Machine-learning estimates, not calculations

With estimated r2SCAN+rVV10, we obtain for a film of 3C-Ag(100) on hexagonal SrCuAs(0001) (remark: this method failed a lab check: work of separation) a work of interfacial separation of 0.9 J m-2.

Calculations on Fe(110) in contact with Ti-terminated Ti₅Si₃(10−11) with estimated r2SCAN+rVV10 (remark: this method has passed no lab check, and failed one on pairs that react) yield a work of separation (WoS) of 4.25 J m-2.

Calculations on V(110) on TiO2-ended BaTiO3(001) (cubic perovskite structure) with estimated r2SCAN+rVV10 (remark: this method failed a lab check: a work of adhesion's change between two substrates) yield a work of separation (WoS) of 3.42 J m-2.

With estimated r2SCAN+rVV10, we obtain for a film of B1 ErAs(100) on monoclinic Sb₂AsS₂(20-1) (remark: this method failed a lab check: work of separation) a work of interfacial separation of 0.64 J m-2.

With estimated r2SCAN+rVV10, we obtain for a film of cubic Cu₃TaSe₄(100) on rhombohedral NaInSe₂(10-14) a work of interfacial separation of 0.67 J m-2.

Calculations on a film of hexagonal CdSe(11-20) on trigonal BaMg₂As₂(0001) with estimated r2SCAN+rVV10 yield a work of interfacial separation of 0.64 J m-2.

Calculations on a film of cubic VN(100) on rhombohedral KLuS₂(10-14) with estimated r2SCAN+rVV10 (remark: this method failed a lab check: work of separation) yield a work of interfacial separation of 0.66 J m-2.

Calculations on a film of tetragonal TaP(103) on A15 Nb₃Au(110) with estimated r2SCAN+rVV10 yield a work of interfacial separation of 4.07 J m-2.

With estimated r2SCAN+rVV10, we obtain for a film of fluorite-type PtIn₂(111) on cubic AlAs(100) (remark: this method failed a lab check: work of separation) a work of interfacial separation of 1.28 J m-2.

Calculations on P-6m2 NbN(10-12) on Pa-3 CuS2(100) with estimated r2SCAN+rVV10 yield a work of interfacial separation of 4.22 J m-2.

Calculations on a film of hexagonal WN(10-10) on tetragonal TaO₂(100) with estimated r2SCAN+rVV10 yield a work of interfacial separation of 1.99 J m-2.

Calculations on a film of tetragonal Nb₅Te₄(110) on cubic TiW(100) [bcc (100)] with estimated r2SCAN+rVV10 yield a work of interfacial separation of 1.99 J m-2.

With estimated r2SCAN+rVV10, we obtain for AgMg(110) in contact with SnO2-terminated BaSnO₃(001) (remark: this method failed a lab check: a work of adhesion's change between two substrates) a work of separation (WoS) of 2.07 J m-2.

With estimated r2SCAN+rVV10, we obtain for a film of monoclinic Ni₃Sn₄(100) on orthorhombic Cu₃Sn(021) a work of interfacial separation of 2.25 J m-2.

With estimated r2SCAN+rVV10, we obtain for Au(111) on AlN(10−10) (wurtzite structure) (remark: this method failed its lab check) a work of separation (WoS) of 1.88 J m-2.

Calculations on Au(111) in contact with WSi₂(101) with estimated r2SCAN+rVV10 (remark: this method has passed no lab check, and failed one on pairs that react) yield a work of separation (WoS) of 2.42 J m-2.

Calculations on a film of zircon-type HfSiO₄(101) on t-ZrO₂(100) with estimated r2SCAN+rVV10 yield a work of interfacial separation of 2.31 J m-2.

Calculations on a film of body-centered cubic Mo(111) on monoclinic PbTi₃O₇(001) with estimated r2SCAN+rVV10 (remark: this method failed a lab check: work of separation) yield a work of interfacial separation of 2.28 J m-2.

With estimated r2SCAN+rVV10, we obtain for P4/mbm Hf3Ge2(110) on R-3m PdCoO2(0001) a work of interfacial separation of 5.44 J m-2.

Calculations on I4/mcm Fe2B(001) on P21/c La2SiO5(100) with estimated r2SCAN+rVV10 (remark: this method failed a lab check: work of separation) yield a work of interfacial separation of 1.3 J m-2.

With estimated r2SCAN+rVV10, we obtain for a film of full-Heusler Co₂FeAl(111) on hexagonal MoTe₂(0001) (remark: this method failed a lab check: work of separation) a work of interfacial separation of 1.41 J m-2.

Calculations on a film of rhombohedral AlF₃(01-12) on tetragonal LiOH(001) with estimated r2SCAN+rVV10 yield a work of interfacial separation of 0.17 J m-2.

Calculations on Zr(0001) in contact with SrMoO₄(112) with estimated r2SCAN+rVV10 (remark: this method failed a lab check: a work of adhesion's change between two substrates) yield a work of separation (WoS) of 2.46 J m-2.

Calculations on Fd-3m PrPt2(110) on Fm-3m Cu(100) with estimated r2SCAN+rVV10 yield a work of interfacial separation of 3.02 J m-2.